Machine-learning estimates, not calculations

Calculations on the C49-structured TiSi₂(111)–Y(0001) interface with ML-r²SCAN+rVV10 (remark: this method has passed no lab check, and failed one on pairs that react) yield a reversible work per unit area to separate the interface into two free surfaces of 3.11 J/m2.

Calculations on hexagonal Ti₂GaC(10-10)/cubic ScPt(110) with ML-r²SCAN+rVV10 yield a work per unit area to separate the interface into two free surfaces of 1.94 J/m2.

Calculations on orthorhombic Nb₃B₄(001)/tetragonal K₂PtCl₄(001) with ML-r²SCAN+rVV10 (remark: this method failed a lab check: work of separation) yield a work per unit area to separate the interface into two free surfaces of 1.62 J/m2.

With ML-r²SCAN+rVV10, we obtain for Fm-3m Ir(111) on F-43m GaN(111)B (remark: this method failed a lab check: work of separation) a work per unit area to separate the interface into two free surfaces of 2.88 J/m2.

With ML-r²SCAN+rVV10, we obtain for cubic NiAl(110)/hexagonal Hf₅Si₃(10-10) a work per unit area to separate the interface into two free surfaces of 3.75 J/m2.

With ML-r²SCAN+rVV10, we obtain for cubic TlBr(110)/tetragonal SnO₂(100) a work per unit area to separate the interface into two free surfaces of 0.52 J/m2.

With ML-r²SCAN+rVV10, we obtain for F-43m GaAs(100) on P4/nmm LaSF(001) a work per unit area to separate the interface into two free surfaces of 0.95 J/m2.

Calculations on cubic Mo₃Ga(110)/orthorhombic Sr₂Ta₂O₇(010) with ML-r²SCAN+rVV10 (remark: this method failed a lab check: work of separation) yield a work per unit area to separate the interface into two free surfaces of 1.69 J/m2.

Calculations on P4/nmm PbBrF(001) on P42/mnm SnO2(100) with ML-r²SCAN+rVV10 yield a work per unit area to separate the interface into two free surfaces of 0.27 J/m2.

Calculations on cubic Ge(100)/tetragonal K₂PtCl₄(111) with ML-r²SCAN+rVV10 yield a work per unit area to separate the interface into two free surfaces of 0.41 J/m2.

With ML-r²SCAN+rVV10, we obtain for CoAl(110) on WB(110) (α-MoB structure) (remark: this method has passed no lab check, and failed one on pairs that react) a reversible work per unit area to separate the interface into two free surfaces of 3.92 J/m2.

With ML-r²SCAN+rVV10, we obtain for cubic TiRu(110)/trigonal HfS₂(0001) (remark: this method failed a lab check: work of separation) a work per unit area to separate the interface into two free surfaces of 1.96 J/m2.

With ML-r²SCAN+rVV10, we obtain for orthorhombic CaAg(001)/body-centered cubic Nb(110) a work per unit area to separate the interface into two free surfaces of 2.01 J/m2.

With ML-r²SCAN+rVV10, we obtain for Fd-3m LuRh2(100) on P4/mmm FeNi(100) a work per unit area to separate the interface into two free surfaces of 3.99 J/m2.

Calculations on orthorhombic Ti₃B₄(001)/hexagonal AuSn(0001) with ML-r²SCAN+rVV10 yield a work per unit area to separate the interface into two free surfaces of 3.13 J/m2.

With ML-r²SCAN+rVV10, we obtain for tetragonal ZnF₂(100)/β-Zr₂N₂S(0001) a work per unit area to separate the interface into two free surfaces of 1.25 J/m2.

Calculations on cubic TiN(100)/M-GdNbO₄(110) with ML-r²SCAN+rVV10 (remark: this method failed a lab check: work of separation) yield a work per unit area to separate the interface into two free surfaces of 1.23 J/m2.

Calculations on tetragonal NbTe₄(100)/trigonal TiTe₂(0001) with ML-r²SCAN+rVV10 yield a work per unit area to separate the interface into two free surfaces of 0.27 J/m2.

With ML-r²SCAN+rVV10, we obtain for tetragonal CuAu(101)/trigonal MgCl₂(0001) (remark: this method failed a lab check: work of separation) a work per unit area to separate the interface into two free surfaces of 0.3 J/m2.

Calculations on hexagonal Ti₂AlC(0001)/cubic Cs₂GeF₆(111) with ML-r²SCAN+rVV10 (remark: this method failed a lab check: work of separation) yield a work per unit area to separate the interface into two free surfaces of 2.75 J/m2.

Calculations on α-V₃S(110)/hexagonal Mo₂GaC(0001) with ML-r²SCAN+rVV10 yield a work per unit area to separate the interface into two free surfaces of 4.15 J/m2.

With ML-r²SCAN+rVV10, we obtain for loellingite FeAs₂(010)/trigonal MgO₂H₂(0001) a work per unit area to separate the interface into two free surfaces of 0.29 J/m2.

Calculations on rhombohedral Ti₈C₅(01-15)/hexagonal Re(10-10) with ML-r²SCAN+rVV10 yield a work per unit area to separate the interface into two free surfaces of 3.99 J/m2.

Calculations on Cmc21 Cs2Se3(010) on C2/c NdB3O6(10-1) with ML-r²SCAN+rVV10 yield a work per unit area to separate the interface into two free surfaces of 0.55 J/m2.

Calculations on rhombohedral MgTiO₃(10-14)/bixbyite Dy₂O₃(110) with ML-r²SCAN+rVV10 yield a work per unit area to separate the interface into two free surfaces of 1.94 J/m2.

With ML-r²SCAN+rVV10, we obtain for cubic PbTe(100)/tetragonal SnO₂(100) a work per unit area to separate the interface into two free surfaces of 0.47 J/m2.

With ML-r²SCAN+rVV10, we obtain for orthorhombic VB(010)/cubic TiIr₃(100) a work per unit area to separate the interface into two free surfaces of 6.18 J/m2.

With ML-r²SCAN+rVV10, we obtain for Pm-3m ScAl3(100) on P212121 BeO2H2(001) (remark: this method failed a lab check: work of separation) a work per unit area to separate the interface into two free surfaces of 0.58 J/m2.

With ML-r²SCAN+rVV10, we obtain for hexagonal Co(0001)/D0a Cu₃Al(100) a work per unit area to separate the interface into two free surfaces of 3.58 J/m2.

Calculations on trigonal SiTe₂(01-11)/tetragonal MoO₂(101) with ML-r²SCAN+rVV10 yield a work per unit area to separate the interface into two free surfaces of 1.14 J/m2.

Calculations on NiAl(110) on Ga2O3(100) (β-gallia structure) with ML-r²SCAN+rVV10 (remark: this method failed a lab check: a work of adhesion's change between two substrates) yield a reversible work per unit area to separate the interface into two free surfaces of 0.97 J/m2.

Calculations on cubic Mg₂Sn(111)/orthorhombic SrSi₆N₈(010) with ML-r²SCAN+rVV10 yield a work per unit area to separate the interface into two free surfaces of 1.15 J/m2.